# Values estimated by a neural network for known or invented materials

[ML-r2SCAN] Gd6Tl3Cd6Cu3Se4S14 in Pm: mean electron mass = 0.81 electron masses
[ML-r2SCAN] TaGe2 (tantalum digermanide) in I41/amd, No. 141, (103) surface: work function = 4.44 eV
[ML-r2SCAN] amorphous SiO2/HfO2 with an oxide layer of 50% V and 50% Dy (remark: a learned potential made the glass; this method failed a lab check; the HfO2 is largely crystalline): threshold shift = -0.221 V
[ML-r2SCAN] (21-31) Sc3Zr3OsSb2 surface in P-62m, No. 189: work function = 3.48 eV
[ML-r2SCAN] amorphous Si49Ta44Mg7 oxide (remark: a learned potential made the glass): formation energy = -2.93 eV/atom
[ML-r2SCAN] Hf3AlC2 in P63/mmc, No. 194: mean linear thermal expansion at 300 K = 6.3 ppm/K
[ML-r2SCAN] Ta3V3C in P63/mmc, No. 194: energy of formation = -0.25 eV per atom
[ML-HSE06 + SOC] Al0.5Ga0.5P/AlAs0.3125P0.6875 heterojunction grown on AlP(001) (remark: this method failed a lab check): electron barrier from the first layer into the second = -0.26 eV
[ML-BEEF-vdW, on RPBE's structures] (311) HfW2 surface in Fd-3m, No. 227: adsorption energy of H by BEEF-vdW = -0.95 eV
[ML-r2SCAN] BaBeGa3 in I4mm, No. 107: plasma frequency = 4.73 eV
[ML-HSE06 + SOC] GaAs0.5625Sb0.4375/In0.625Al0.375As0.875P0.125 heterojunction grown on AlP0.8125Sb0.1875(001) (remark: this method failed a lab check): electron barrier from the first layer into the second = -0.20 eV
[ML-HSE06] CsH2PO2 in Pnma, O vacancy (remark: further charges may be stable): transition level above valence band (+1/0) = 2.27 eV
[ML-r2SCAN+rVV10] rhombohedral La4Ti3O12 (0001) deposited on orthorhombic perovskite NaMgF3 (010) (remark: this method failed a lab check): work of separation = 1.24 J/m²
[ML-r2SCAN] RbMg6(BF4)F12 in P1, No. 1, at 300 kelvin: isotopically pure lattice thermal conductivity = 2.30 W/(m K)
[ML-r2SCAN] amorphous SiO2/HfO2 stack with an oxide layer whose cations are 50% gadolinium and 50% lithium (remark: a learned potential made the glass; this method failed a lab check; the HfO2 is largely crystalline): threshold shift = -0.703 V
[ML-r2SCAN] Ni8GaB2 in C2/m, No. 12: energy of formation = -0.22 eV per atom
[ML-r2SCAN] CaZnZr2N4 in C2/m, at 300 K: isotopically pure lattice thermal conductivity = 4.7 W/(m K)
[ML-r2SCAN] Ru3La deposited on Al2O3, with 2 interfacial O atoms per nm² (remark: a learned potential made the glass): unrelaxed work of separation = 2.37 J/m²
[ML-HSE06] SnOS in P213, No. 198: electronic permittivity = 5.90
[ML-r2SCAN] (0001) Sc6In4O15 surface in P-3m1, No. 164: surface energy = 0.56 J/m²
[ML-PBEsol] RbAmSe2 in Pm: bulk modulus = 32.5 GPa
[ML-r2SCAN+D3] amorphous S-Se-Ga (26 at.% Se and 14 at.% Ga, balance S) (remark: a learned potential made the glass): estimated gap without tail states = 1.50 eV
[ML-r2SCAN] K2LiAgF6 in Fm-3m: mean electron mass = 3.6 electron masses
[ML-r2SCAN] MgRh/Si (001), with As segregated at the interface: interface energy = -0.60 J/m²